ML-r2SCAN+rVV10 and r2SCAN gives orthorhombic BaGeSe$_{2}$ (space group Pmc2$_{1}$) a largest thickness coupling k2 of 0.56 %.
ML-DFT-r2SCAN predicts that orthorhombic La$_{6}$In$_{3}$P$_{12}$Rh$_{10}$ (space group Fmm2) has a permittivity at 633 nm (ε1) of 7.1.
ML-DFT-r2SCAN gives TaNb2In3O12 (space group Pnc2) a size of hydrostatic d of 2.76 pC/N.
ML-r2SCAN+rVV10 gives Ge3S2Br2 (space group C2/m) a volume of 24.3 Å³/atom.
ML-DFT-r2SCAN predicts that orthorhombic strontium yttrium tantalate (space group Cmc2$_{1}$) has a reflectance below the gap of 0.101.
ML-DFT-r2SCAN predicts that triclinic Y$_{3}$TaO$_{7}$ (space group P1) (T = 300 K) has a frequency below which heat is carried (50%) of 52.8 cm-1.
ML-DFT-r2SCAN predicts that hexagonal Ca$_{3}$Sc$_{4}$TiBi$_{6}$O$_{16}$ (space group P6$_{3}$/m) has a states at Fermi level of 0.083 per eV per atom.
ML-DFT-r2SCAN predicts that hexagonal ScAuGe (space group P6$_{3}$mc) has a sunlight absorbed by an opaque piece of 48.4 %.